Surrogate-model predictions

ML-estimated r2SCAN+rVV10 predicts that titanium disilicide (010) (Fddd) on a cubic LuPd(100) substrate has an ideal work of separation of 3 J/m².
ML-estimated r2SCAN+rVV10 gives trigonal titanium ditelluride (0001) on a cubic LaRu2(111) substrate an ideal work of separation of 1.5 J/m².
ML-estimated r2SCAN+rVV10 predicts that I-43d Cu15Si4(100) on Pm-3m TiTc(100) has an ideal work of separation of 4 J/m².
ML-estimated r2SCAN+rVV10 predicts that Pna21 CdP2(100) on P2/c Lu2WO6(101) has an ideal work of separation of 0.8 J/m².
ML-estimated r2SCAN+rVV10 predicts that the copper(111)/hafnium germanate (112) interface (remark: this method failed a lab check: a work of adhesion's change between two substrates) has an ideal work of separation of 1.6 J/m².
ML-estimated r2SCAN+rVV10 predicts that trigonal platinum diselenide (0001) on a cubic lanthanum monotelluride (100) substrate has an ideal work of separation of 1.3 J/m².
ML-estimated r2SCAN+rVV10 predicts that hexagonal Ta2GaC(0001) on a cubic indium phosphide (111)B substrate (remark: this method failed a lab check: work of separation) has an ideal work of separation of 3.7 J/m².
ML-estimated r2SCAN+rVV10 predicts that hexagonal beryllium(0001) on a cubic boron arsenide (110) substrate (remark: this method failed a lab check: work of separation) has an ideal work of separation of 1.5 J/m².
ML-estimated r2SCAN+rVV10 predicts that fcc cobalt(110) on an orthorhombic distrontium silicide (100) substrate (remark: this method failed a lab check: work of separation) has an ideal work of separation of 2.2 J/m².
ML-estimated r2SCAN+rVV10 gives hexagonal Ta3AlC2(0001) on a rutile iridium oxide (101) substrate an ideal work of separation of 5.7 J/m².
ML-estimated r2SCAN+rVV10 predicts that Fm-3m LuS(100) on Imm2 Cu2SnTe3(101) has an ideal work of separation of 0.9 J/m².
ML-estimated r2SCAN+rVV10 predicts that cubic TbHg(110) on a monoclinic Mg3P2O8(011) substrate (remark: this method failed a lab check: work of separation) has an ideal work of separation of 1.1 J/m².
ML-estimated r2SCAN+rVV10 gives Pm-3m HfRu(110) on Pm-3m ZrRu(100) an ideal work of separation of 4.7 J/m².
ML-estimated r2SCAN+rVV10 predicts that L10 NbIr(101) on a cubic Mo3Ga(100) substrate has an ideal work of separation of 4.9 J/m².
ML-estimated r2SCAN+rVV10 predicts that cubic vanadium dihydride (110) on an orthorhombic Pb2OClF(010) substrate (remark: this method failed a lab check: work of separation) has an ideal work of separation of 0.6 J/m².
ML-estimated r2SCAN+rVV10 gives P4/mmm Ba2Nb5O9(001) on Pm-3m FeNi3(111) an ideal work of separation of 2 J/m².
ML-estimated r2SCAN+rVV10 predicts that ε-Cu15Si4(100) on a cubic ZrRu(100) substrate has an ideal work of separation of 4 J/m².
ML-estimated r2SCAN+rVV10 predicts that MAX-phase V2GaC(0001) on a cubic V3Sn(100) substrate has an ideal work of separation of 4.6 J/m².
ML-estimated r2SCAN+rVV10 predicts that fcc actinium(100) on a cubic cadmium sulfide (110) substrate (remark: this method failed a lab check: work of separation) has an ideal work of separation of 1.8 J/m².
ML-estimated r2SCAN+rVV10 gives the vanadium(110)/yttrium orthoaluminate (100) interface (remark: this method failed a lab check: a work of adhesion's change between two substrates) an ideal work of separation of 2.3 J/m².
ML-estimated r2SCAN+rVV10 predicts that P63/mmc Zr2InN(0001) on I4/mcm Mo5Ge3(110) has an ideal work of separation of 3.8 J/m².
ML-estimated r2SCAN+rVV10 gives cubic rubidium sulfide (111) on a cubic calcium telluride (100) substrate an ideal work of separation of 0.2 J/m².
ML-estimated r2SCAN+rVV10 gives cubic titanium nitride (100) on a cubic rubidium calcium fluoride (100) substrate (remark: this method failed a lab check: work of separation) an ideal work of separation of 1.3 J/m².
ML-estimated r2SCAN+rVV10 predicts that the scandium(0001)/baddeleyite-structured hafnium oxide (001) interface (remark: this method failed a lab check: a work of adhesion's change between two substrates) has an ideal work of separation of 2.5 J/m².